Values estimated by a neural network (not simulated directly):

When aluminum containing dissolved tungsten at 450 kelvin is calculated with ML-r2SCAN, the intergranular segregation free energy is -0.36 eV.

We ran ML-r2SCAN on copper containing dissolved tellurium at 850 kelvin and found that its intergranular segregation free energy is -0.92 eV.

We ran ML-r2SCAN on Tl in Cu at 850 K and found that its intergranular segregation free energy is -0.72 eV.

We ran ML-r2SCAN on Na in Al at 800 K and found that its intergranular segregation free energy is -0.76 eV.